Read every value below as a machine-learned estimate of what the stated method would give, not as a calculation or measurement. Some random noise has been added.

Within the estimated HSE06 approximation, the neutral-state binding energy for the N-on-Sb substitution paired with a single Se atom replacing Sb at nearest-neighbour distance in GaSb (F-43m) takes the value 0.5 eV.
Estimated trap binding energy (last interstitial only, all species neutral, positive if trapped) for the defect in silicon made by adding an interstitial Ta atom to a vacancy whose nearest neighbours include one Te (estimated HSE06): 3.4 eV.
For the interfacial segregation energy of As on a host lattice site at the plane of contact between CuAl and Si(001) (remark: an idealized interface), estimated r2SCAN yields about -0.8 eV.
Method: estimated HSE06; property: pair binding strength (energy by which the neutral pair lies below its separate neutral constituents); structure: a defect pair in rutile SnO2 with an interstitial B atom next to an interstitial S atom; value: 1.77 eV.
Applied to Mo at an interstitial site in the first coordination shell of an interstitial Mo atom in rutile SnO2 (remark: all defects neutral), estimated HSE06 gives the binding energy as 0.6 eV.
For the pair dissociation energy (energy needed to split the neutral pair into isolated neutral defects) of one Se atom in place of a host O atom and P occupying one Al site side by side in α-Al2O3, estimated HSE06 yields 0.6 eV.
Estimated HSE06 predicts the pair binding energy for germanium containing a vacancy and Mg on the Ge sublattice as nearest neighbours (remark: all defects neutral) to be about 1.92 eV.
The relaxed work of separation (cost per unit area of detaching the film, with the impurity on the more favourable face) for the Pd(001)/B-ended CuAl2-type Mo2B(001) interface after the addition of B at 0.56 monolayer coverage (remark: this method has passed no lab check, and failed one on pairs that react), according to estimated r2SCAN+rVV10, is 2.95 J/m².
Turning to TiO2-ended BaTiO3(001) (cubic perovskite structure) covered first with O at 0.58 monolayer coverage and then with Cd(0001) (remark: not checked against measurements), the estimated r2SCAN relaxed work of adhesion amounts to 0.8 J/m2.
